ML-DFT-HSE06 gives O-site N in orthorhombic bismuth metasilicate (Cmc2₁, No. 36) (remark: further charges may be stable) an E(0/-) - E_VBM of 1.35 eV.
ML-r²SCAN+rVV10 with HSE06 band edges gives Te-site Sb in ZnGaAsTe (Pmn2₁, No. 31) (remark: further charges may be stable) an E(0/-) - E_VBM of 0.04 eV.
ML-r²SCAN+rVV10 with HSE06 band edges predicts that the Te vacancy in sulvanite-type copper tantalum telluride (remark: further charges may be stable) has an E(0/-) - E_VBM of 1.50 eV.
ML-DFT-HSE06 predicts that O-site F in alpha-lanthanum metaborate (remark: further charges may be stable) has an E(0/-) - E_VBM of 5.41 eV.
ML-r²SCAN with HSE06 band edges gives the Nb vacancy in Nb₂Ni₂AlBi (I4̄2d, No. 122) (remark: further charges may be stable) an E(0/-) - E_VBM of 0.40 eV.
ML-DFT-HSE06 gives Ta vacancy in FrTaTeO6 (P312) (remark: further charges may be stable) an E(0/-) - E_VBM of 2.17 eV.
ML-DFT-HSE06 predicts that P-site C in SrIn₂P₂ (P6₃/mmc, No. 194) (remark: further charges may be stable) has an E(0/-) - E_VBM of 0.00 eV.
ML-r²SCAN with HSE06 band edges predicts that Mg on Sm's site in SmOF (R-3m) (remark: further charges may be stable; 4f levels left out) has an E(0/-) - E_VBM of 1.37 eV.
ML-DD-RSH-CAM predicts that Cs vacancy in Cs3LiPa2Se6 (C2/m) (remark: further charges may be stable) has an E(0/-) - E_VBM of 1.10 eV.
ML-DFT-HSE06 gives Ga-site Fe in ordered Ga₀.₇₅Al₀.₂₅P (P4̄3m, No. 215) (remark: further charges may be stable) an E(0/-) - E_VBM of 0.78 eV.
ML-r²SCAN+rVV10 with HSE06 band edges gives Na-site Gd in Na₃Se₄ (C2, No. 5) (remark: further charges may be stable; 4f levels left out) an E(0/-) - E_VBM of 1.48 eV.
ML-r²SCAN with HSE06 band edges predicts that N-site B in trigermanium tetranitride (Fd3̄m, No. 227) (remark: further charges may be stable) has an E(0/-) - E_VBM of 2.08 eV.